According to ML-r2SCAN with HSE06 band edges, TiIr on InGaAs2(001) (remark: this method failed a lab check) has a φBn of -0.18 eV.
According to ML-r2SCAN+rVV10, tetragonal Al12Cu5RuN10O9 (I4/mmm) has a G of 128 GPa.
According to ML-r2SCAN meta-GGA, the wurtzite-stannite Cu2MnGeS4(010) surface (from the bulk band edges) has a valence band maximum below the vacuum level of 5.27 eV.
According to ML-r2SCAN+rVV10 with HSE06 band edges, a TiAl3(112)/InPtSb(110) [F-43m] stack (remark: this method failed a lab check) has a φBn of 0.28 eV.
At the ML-r2SCAN meta-GGA level, V3Rh3Mn2CuGe (R3m) shows a G of 68 GPa.
At the ML-RPBE level, the (131) surface of Gd3InSi (Cmmm) shows an energy of hydrogen adsorption with the revised Perdew–Burke–Ernzerhof (RPBE) functional of -0.85 eV.
According to ML-r2SCAN+rVV10, the Au(110)–1L ZrS2 interface has an unrelaxed W_sep of 0.82 J m⁻².
At the ML-r2SCAN meta-GGA level, a neutral missing Mn atom in orthorhombic Mn2C (Pnnm) (Mn-rich growth conditions) shows an E_form of 2.01 eV.
At the ML-r2SCAN+rVV10 with HSE06 band edges level, Pm-3m PrMg(110) on Ibam SiS2(010) (remark: this method failed a lab check; 4f levels left out) shows a φBn of 1.26 eV.
At the ML-r2SCAN meta-GGA level, a dilute Hf solute in Zr (P6/mmm) shows an enthalpy of solution from the pure element of 0.09 eV.
According to ML-r2SCAN meta-GGA, hexagonal Y3In2 (P63/mmc) has a plasma energy ħω_p of 1.99 eV.
According to an ML model of the study of a defect (r2SCAN, against HSE06's band edges), an interstitial H atom in rhombohedral HgGa4Sb4Te (R3m) (remark: further charges may be stable) has an E_form (mid-gap Fermi level, growth conditions favoring the defect) of 1.64 eV.